Surrogate-model predictions

formula  symmetry  system  theory  result
wurtzite AlN  -  Fe_Al substitutional defect in the first coordination shell of Si at a site normally held by Al  ML-HSE06  energy lowering upon pairing, Fe_Al(0) + Si_Al(+1) → Fe_Al–Si_Al(+1) 0.04 eV
2H-MoS2  -  Be on Mo's site next to C on S's site  estimated HSE06  pair binding energy (Be_Mo(-1) + C_S(0) → Be_Mo–C_S(-1)) 0.93 eV
wurtzite GaN  P63mc  first-neighbour pair formed by the Ge_Ga substitutional defect and the Ta-on-Ga substitution  surrogate HSE06  binding energy (positive if they attract) (Ge_Ga(+1) + Ta_Ga(+1) → Ge_Ga–Ta_Ga(+2)) -0.38 eV
zinc-blende GaAs  F-43m  complex of the Sr_Ga substitutional defect and a single Cl interstitial at nearest-neighbour separation  ML-predicted HSE06  binding energy when E_F lies at the conduction band's bottom 0.18 eV
rutile TiO2  -  Cl on the O sublattice and the F_i defect side by side  ML-predicted HSE06  E_B (neutral) 2.94 eV
bixbyite In2O3  -  As_O substitution next to C on the In site  ML-estimated HSE06  binding energy associated with As_O(+5) + C_In(+1) → As_O–C_In(+6) 1.3 eV
monoclinic HfO2  -  substitutional Nb on the Hf site and the W-on-Hf substitution side by side  ML-predicted HSE06  binding energy (positive if they attract) (Nb_Hf(+1) + W_Hf(+2) → Nb_Hf–W_Hf(+3)) -0.23 eV
monoclinic ZrO2  P21/c  As_O-Si_Zr complex  ML-predicted HSE06  binding energy for E_F pinned at mid-gap 1.64 eV